Estimates, from a fitted model

Columns: ML-estimated Debye temperature [K]; ML-estimated modulus of rigidity [GPa]; ML-estimated polycrystalline bulk modulus [gigapascals]; ML-estimated highest phonon frequency ω_max [cm-1]; ML-estimated total thermal conductivity [W m⁻¹ K⁻¹]
RbZrAgTe3 (Pnma) | 150 14 27 194 0.52
NiPTe<sub>3</sub> | 160 17 31 417 2.9
CdMn<sub>2</sub>S<sub>3</sub> | 250 19 58 315 2.5
Ba<sub>2</sub>Mn<sub>2</sub>YAs<sub>2</sub>O<sub>2</sub> | 260 40 63 407 2.3
GdNi<sub>2</sub>Dy | 220 28 72 198 19
CsCaBr0.06Cl2.94 | 210 13 24 273 1.1
GdFe<sub>6</sub>Ge<sub>6</sub> | 430 80 150 330 5.6
MnCr<sub>2</sub>Se<sub>4</sub> | 250 28 71 283 2.9